Machine-learning estimates for possibly hypothetical materials (not first-principles results)

Calculations on the point defect V(Na)⁰ in Na2ThSnTe4Se in #152 (Na-rich) with ML-r2SCAN+rVV10 yield a defect formation enthalpy ΔH_f of 2.72 eV. Calculations on the point defect V(Zr)⁰ in Zr5Si3 (zirconium silicide) in #140 (Zr-rich) with ML-r2SCAN meta-GGA yield a defect formation enthalpy ΔH_f of 2.76 eV. With ML-r2SCAN+rVV10, we obtain for the point defect V(Se)⁰ in indium monoselenide in #160 (Se-rich) a defect formation enthalpy ΔH_f of 2.47 eV. Calculations on the point defect V(Gd)⁰ in Gd6Bi4W10O35 (gadolinium bismuth tungsten oxide) in #185 (Gd-rich) with ML-r2SCAN+U yield a defect formation enthalpy ΔH_f of 7.11 eV. With ML-r2SCAN meta-GGA, we obtain for the point defect V(Nb)⁰ in Al4TaNb3O16 (aluminum tantalum niobium oxide) in #6 (Nb-rich) a defect formation enthalpy ΔH_f of 15.19 eV. Calculations on the point defect V(O)⁰ in GeCu2O6 in #162 (O-rich) with ML-r2SCAN meta-GGA yield a defect formation enthalpy ΔH_f of 0.40 eV. With ML-r2SCAN+U, we obtain for the point defect V(Hf)⁰ in Hf4Fe2O7 (hafnium iron oxide) in #87 (Hf-rich) a defect formation enthalpy ΔH_f of 2.52 eV. With ML-r2SCAN meta-GGA, we obtain for the point defect V(Sm)⁰ in Sm2O2(O2) in #12 (Sm-rich) a defect formation enthalpy ΔH_f of 13.44 eV. Calculations on the point defect V(K)⁰ in KAsSeS in #9 (K-rich) with ML-r2SCAN meta-GGA yield a defect formation enthalpy ΔH_f of 3.76 eV. Calculations on the point defect V(O)⁰ in NaMn2O6 (sodium manganese oxide) in #162 (O-rich) with ML-r2SCAN meta-GGA yield a defect formation enthalpy ΔH_f of 0.27 eV. Calculations on the point defect V(P)⁰ in InHf3P2 (indium hafnium phosphide) in #194 (P-rich) with ML-r2SCAN meta-GGA yield a defect formation enthalpy ΔH_f of 3.91 eV. With ML-r2SCAN meta-GGA, we obtain for the point defect V(O)⁰ in CaGaTaO5 (calcium gallium tantalum oxide) in #15 (O-rich) a defect formation enthalpy ΔH_f of 4.81 eV.